Surrogate-model predictions

Within ML-estimated r²SCAN+rVV10, P42/mnm TaO2(100) on R-3m Y2C(10-14) is found to have a separation work of 1.7 J/m^2.
Within ML-estimated r²SCAN+rVV10, I41/amd MoB(001) on Fm-3m BaF2(111) (remark: this method failed a lab check: work of separation) is found to have a separation work of 0.7 J/m^2.
Within ML-estimated r²SCAN+rVV10, BaZnF₄ (010) grown on BaWO₄ (001) is found to have a separation work of 0.6 J/m^2.
orthorhombic BaTiO₃ (100) grown on InSb (100) was studied in ML-estimated r²SCAN+rVV10, where its separation work equals 0.7 J/m^2.
Within ML-estimated r²SCAN+rVV10, HgIn (101̄4) grown on LaMg₂ (100) is found to have a separation work of 2.3 J/m^2.
Within ML-estimated r²SCAN+rVV10, TaIr₃ (100) grown on CdTe (110) (remark: this method failed a lab check: work of separation) is found to have a separation work of 2.4 J/m^2.
PtGe₂ (110) grown on Ga (111) was studied in ML-estimated r²SCAN+rVV10, where its separation work equals 1.5 J/m^2.
Within ML-estimated r²SCAN+rVV10, P6/mmm ThIr5(0001) on F-43m YNiSb(110) (remark: this method failed a lab check: work of separation) is found to have a separation work of 3.7 J/m^2.